Neural-network predictions for real and hypothetical materials

ML-r²SCAN with hybrid band edges run on amorphous Al0.5Sr0.5O0.76N0.33 on monolayer WS2 (remark: a learned potential made the glass; this method failed a lab check) finished: conduction-band edge of Al0.5Sr0.5O0.76N0.33 above that of WS2 = 2.3 eV
ML-r²SCAN with hybrid band edges run on amorphous Ge0.5B0.5O0.7N0.7/Ge gate stack (remark: a learned potential made the glass; this method failed a lab check) finished: conduction-band edge of Ge0.5B0.5O0.7N0.7 above that of Ge = 2.5 eV
ML-HSE06 on a learned potential's paths run on Ag2ZnGeS4 in No. 82, silver vacancy hopping, ion charge: 1, path: the easiest finished: E_mig = 0.6 eV
ML-r²SCAN+U and HSE06 run on Na2CrF4 in No. 14 finished: static relative permittivity = 6.3
ML-r²SCAN+rVV10 run on ScSbSe3 in No. 62, (102) surface, from the bulk band edges finished: valence band maximum below the vacuum level = 5.4 eV
ML-DFT (r2SCAN) run on YCo4Sb2 in P41212 finished: estimated energy band gap = 0.0 eV
ML-r²SCAN+rVV10 run on LiAl4As3TeS in No. 44, temperature: 300 finished: isotope-pure κ_ph at T = 300 K, averaged over directions (BTE, r2SCAN) = 21 W/(m K)
an ML model of the study of a defect (r²SCAN, against HSE06's band edges) run on Sr3Ga3Ge2TaO14 in No. 150, interstitial sulfur atom (S_i) (remark: further charges may be stable) finished: E_form (mid-gap Fermi level, growth conditions favoring the defect) = 3.1 eV
ML-r²SCAN+rVV10 with HSE06 band edges run on monolayer PtTe2 on VS2 (remark: this method failed a lab check) finished: electron injection barrier = 0.9 eV
ML-DFT (r2SCAN) run on amorphous Co72Hf16Si12 (remark: a learned potential made the glass) finished: ΔE_form = -0.1 eV/atom
ML-DFT (r2SCAN) run on largely disordered Rh3Y/amorphous Al2O3 interface (remark: a learned potential made the glass) finished: unrelaxed work of separation = 3.2 J/m²
ML-DFT (PBEsol) run on Ti11C12 in No. 164 finished: elastic shear modulus = 196 GPa
ML-DFT (r2SCAN) run on SrV5P3O21 in No. 12 finished: high-frequency dielectric constant = 4.3
ML-r²SCAN+rVV10 run on Ag5SnSe6 in No. 1 finished: E_form = -0.1 eV/atom
ML-r²SCAN with HSE06 band edges run on Ba6SrZr(BO3)6 in R-3, Nb on Zr's site, in the growth that favours it most (remark: further charges may be stable) finished: midgap formation energy = 0.3 eV
ML-DFT (r2SCAN) run on Ag4ZrF10 in No. 87 finished: plasma frequency ω_p = 0.6 eV